Estimates, from a fitted model

For each compound: ML-estimated Hill shear modulus [GPa]; ML-estimated mean atomic volume [Å³/atom]; ML-estimated Debye characteristic temperature [K]; ML-estimated formation enthalpy [eV per atom]; ML-estimated bulk modulus [GPa]
NdSI (space group R-3m, No. 166) | 15.0 32.9 170 -2.1 30
intermetallic K2Pt | 9.5 32.0 160 -0.11 22
niobium telluride Nb2Te5 | 25.1 26.9 190 -0.45 41
Ti2Mn3AlInC2 | 82 12.93 460 -0.44 140
Sn2Te3 | 10.3 31.3 130 -0.25 32
rubidium dysprosium fluoride RbDyF4 (space group I41/a, No. 88) | 21.0 17.08 260 -4.0 46
OsBHBr2O3 | 13.2 16.99 200 -1.2 23
Ni0.111Zn0.629Co0.18Mg0.08Al1.99O4 | 104 9.52 760 -3.0 210
cobalt vanadium silicide Co0.1V2.9Si | 82 13.16 520 -0.46 180
niobium titanium selenide Nb1.108Ti0.02Se2 | 31.4 21.2 230 -1.0 57
lithium sodium vanadium oxide Li2.9Na0.1VO4 (space group Pmn21, No. 31) | 33.7 10.80 560 -2.5 59
Cu1.8Se0.4S0.6 | 25.3 15.74 240 -0.22 80
vanadium hydride VH5 | 18.8 7.54 460 0.07 24
Mn3Al2(GeO4)3 | 85 10.37 610 -2.4 170
barium terbium copper oxide Ba2TbCu3O7 | 62 13.36 390 -2.1 110
niobium nickel carbide Nb2NiC | 90 13.15 410 -0.44 220
barium aluminum bromide Ba3Al2Br12 | 8.0 34.1 140 -2.1 17
magnesium titanium palladium antimonide MgTiPd2Sb2 | 41.7 19.56 280 -0.72 100
ordered SnTe0.6S0.4 | 18.0 28.8 190 -0.37 37
Mg0.064Al2Zn0.74Fe0.18Ni0.016O4 | 102 9.56 750 -3.1 210
scandium strontium bismuth oxide Sc2SrBi2O7 (space group I4/mmm, No. 139) | 54 14.09 360 -2.6 110
NdCd3 | 25.4 24.1 200 -0.36 58
BaNaF3 | 30.8 15.58 350 -3.7 55
BeHg6As4O17 | 23.4 14.00 240 -1.2 73